Estimated by a model fitted to DFT

Within ML-estimated DFT-r2SCAN, migration of the As interstitial in SiC (silicon carbide) (space group No. 216) (3C, q=+2) is found to have a migration barrier of 2.74 eV.

Within estimated DFT-r2SCAN, Fe migration by the vacancy mechanism in ZnO (space group P63mc) (wurtzite, on Zn's site, paired with a vacancy of Zn, charge 0) is found to have a migration barrier of 1.51 eV.

Within ML-estimated DFT-r2SCAN, diffusion of the As_Co-Vac_Co complex in CoSi₂ (cobalt disilicide) (space group No. 225) (fluorite-type) is found to have a migration barrier of 2.86 eV.

Within estimated DFT-r2SCAN, migration of the N interstitial in HfO₂ (hafnium oxide) (space group No. 29) (polar orthorhombic, q=-3) is found to have a migration barrier of 1.31 eV.

Migration of the C interstitial in ZrO₂ (zirconia) (space group No. 14) (monoclinic, q=+2) was studied in ML-DFT-r2SCAN, where its migration barrier equals 1.24 eV.

Within estimated DFT-r2SCAN, diffusion of the Mo_Ge-Vac_Ge complex in Ge (germanium) (space group No. 227) (diamond-cubic, q=+1) is found to have a migration barrier of 1.39 eV.

Migration of the Y interstitial in BeO (beryllium oxide) (space group No. 186) (wurtzite, q=+3) was studied in estimated DFT-HSE06, where its migration barrier equals 2.39 eV.

Within surrogate DFT-HSE06, migration of the La interstitial in YOF (yttrium oxyfluoride) (space group No. 166) (rhombohedral, q=+3) is found to have a migration barrier of 2.43 eV.